Rough figures, taken from calculations and perturbed at random

Q: What does approximate r2SCAN give for Ti migration by the interstitial mechanism in ZnTe [F-43m] (zinc-blende, charge +1, unpaired electrons: 3)?
A: The hopping barrier for long-range diffusion (in all three dimensions) is 1.08 eV.

Q: What does approximate HSE06 give for the P_Si-P_Si complex in 3C-SiC?
A: The binding energy of the pair in charge state +2 is -0.53 eV.

Q: What does approximate r2SCAN give for Co(i) in the 0 charge state in BN [F-43m] (zinc-blende, unpaired electrons: 1)?
A: The long-range migration barrier (in all three dimensions) is 1.49 eV.

Task: estimate the approximate HSE06 result for Ga on Al's site next to N on O's site in alpha-Al2O3 [R-3c] (remark: Ga_Al–N_O(+4) may not be converged; N_O(+4) may not be converged).
Answer: binding energy of the +4 complex 0.27 eV

Q: What does approximate HSE06 give for the nearest-neighbour pair of Mg at a site normally held by Ti and La occupying one Sr site in tetragonal SrTiO3 (remark: sensitive to the host's soft mode; the perfect host can distort, which the reference lacks; the host may rearrange around La_Sr–Mg_Ti(+1); the host may rearrange around Mg_Ti(0))?
A: The binding energy (positive if they attract) (La_Sr(+1) + Mg_Ti(0) → La_Sr–Mg_Ti(+1)) is -0.58 eV.

Task: estimate the approximate HSE06 result for a complex of one Li atom in place of a host Mg atom and one Li atom in place of a host Mg atom at nearest-neighbour separation in MgO [Fm-3m].
Answer: binding energy with the Fermi level at the conduction band's bottom -0.68 eV

Task: estimate the approximate HSE06 result for interstitial N beside S substituting for N in wurtzite AlN [P63mc].
Answer: ε(+1/0) measured down from the conduction band edge 3.9 eV

Q: What does approximate HSE06 give for Ti replacing a Hf atom paired with a H atom at an interstitial site in o-HfO2 [Pca21] (remark: some electrons of Ti_Hf–H_i(-6) may be the host's own; Ti_Hf–H_i(-6) may not be converged)?
A: The pair binding energy at total charge -6 is 0.52 eV.